Machine-learning estimates, not calculations

| compound | symmetry | case | theory | result |
|---|---|---|---|---|
| wurtzite GaN | P63mc | Te_N-Ga_i pair | ML-HSE06 | pair binding energy at total charge 0 0.09 eV |
| monoclinic HfO2 | - | interstitial Fe beside substitutional Al on the Hf sublattice | surrogate HSE06 | binding energy, neutral complex from neutral partners 3.86 eV |